ML estimates for known or invented materials (not calculations):

formula  symmetry  functional  intraband plasma frequency [eV]
Fe4MgMn3P4  No. 14  ML-DFT-r2SCAN  1.65
Si6V2Zr  No. 21  ML-DFT-r2SCAN  3.22